Formula; Symmetry; Method; Average electron effective mass [mₑ]
Hg2Be2ZnTe5; Pnma; ML-r2SCAN+rVV10; 0.3